Estimated by a model fitted to DFT

Within ML-r2SCAN+rVV10, Fm-3m HoAs(100) on P41212 SiO2(100) (remark: this method failed a lab check: work of separation) is found to have a work of separation of 2.02 J/m².
Within ML-r2SCAN+rVV10, Ce (001) deposited on AlPO4 (10−12) (remark: this method failed a lab check: a work of adhesion's change between two substrates) is found to have a work of separation of 1.61 J/m².
Ibam Ti6Ge5(110) on R-3m Sr2NI(10-14) was studied in ML-r2SCAN+rVV10 (remark: this method failed a lab check: work of separation), where its work of separation equals 1.49 J/m².
Within ML-r2SCAN+rVV10, cubic YbIn (110) grown on cubic ZrMo2 (111) is found to have a work of separation of 3.23 J/m².
Within ML-r2SCAN+rVV10, cubic RuAl (110) grown on cubic NaCl (100) (remark: this method failed a lab check: work of separation) is found to have a work of separation of 0.43 J/m².
Within ML-r2SCAN+rVV10, hexagonal YGa2 (0001) grown on orthorhombic Ag5SbS4 (110) (remark: this method failed a lab check: work of separation) is found to have a work of separation of 2.47 J/m².
Within ML-r2SCAN+rVV10, cubic Li (110) grown on orthorhombic Mg2SiO4 (010) (remark: this method failed a lab check: work of separation) is found to have a work of separation of 1.71 J/m².
monoclinic HfO2 (10-1) grown on tetragonal SrZnF4 (101) was studied in ML-r2SCAN+rVV10, where its work of separation equals 1.65 J/m².
orthorhombic Rb2S3 (010) grown on cubic Sr3BiN (110) was studied in ML-r2SCAN+rVV10, where its work of separation equals 1.07 J/m².
Within ML-r2SCAN+rVV10, cubic NbRh3 (100) grown on cubic ZrRh3 (110) is found to have a work of separation of 4.66 J/m².
Pm-3m SrMg(110) on P-3m1 Ta2C(01-11) was studied in ML-r2SCAN+rVV10, where its work of separation equals 1.93 J/m².
Within ML-r2SCAN+rVV10, P312 SrGeTeO6(11-20) on R-3c Ga2O3(10-11) is found to have a work of separation of 1.75 J/m².
Re (0001) deposited on Sb2O3 (100) was studied in ML-r2SCAN+rVV10 (remark: this method failed a lab check: a work of adhesion's change between two substrates), where its work of separation equals 0.7 J/m².
Within ML-r2SCAN+rVV10, P21/c PrCuS2(001) on Pnma CuSbS2(001) is found to have a work of separation of 0.5 J/m².
orthorhombic Co2Si (101) grown on orthorhombic RuB2 (100) was studied in ML-r2SCAN+rVV10, where its work of separation equals 4.6 J/m².
cubic Pd (111) grown on orthorhombic RuAl2 (001) was studied in ML-r2SCAN+rVV10 (remark: this method failed a lab check: work of separation), where its work of separation equals 4.52 J/m².
orthorhombic PdGe (101) grown on cubic TmAu (100) was studied in ML-r2SCAN+rVV10, where its work of separation equals 3.18 J/m².
Within ML-r2SCAN+rVV10, P4/mbm V3B2(100) on P3221 CaIr2P2(0001) (remark: this method failed a lab check: work of separation) is found to have a work of separation of 4.11 J/m².
Os (0001) deposited on Ta-terminated ε-TaN-structured TaN (0001) was studied in ML-r2SCAN+rVV10 (remark: this method has passed no lab check, and failed one on pairs that react), where its work of separation equals 6.62 J/m².
Within ML-r2SCAN+rVV10, cubic LuIr2 (110) grown on tetragonal Hf3Ge2 (110) is found to have a work of separation of 5.08 J/m².
SiO2 (001) [P4_12_12] grown on cubic SrO (100) was studied in ML-r2SCAN+rVV10, where its work of separation equals 2.59 J/m².
hexagonal RhTe (10-11) grown on InSe (0001) [P6_3/mmc] was studied in ML-r2SCAN+rVV10 (remark: this method failed a lab check: work of separation), where its work of separation equals 0.25 J/m².
Within ML-r2SCAN+rVV10, tetragonal V3S (110) grown on hexagonal CrSb (10-10) is found to have a work of separation of 2.01 J/m².
tetragonal TaRu (111) grown on hexagonal CdS (10-10) was studied in ML-r2SCAN+rVV10 (remark: this method failed a lab check: work of separation), where its work of separation equals 2.03 J/m².